Approximate values from a learned model for possibly hypothetical materials:

## Bi2LiPd2Sr (P4mm, no. 99)
ML-DFT-PBEsol results
electrical resistivity at 300 K: 35.9 micro-ohm cm

## Ag4Al3Y2 (I41/a, no. 88)
ML-DFT-r2SCAN results
electrical resistivity at 300 K: 32.6 micro-ohm cm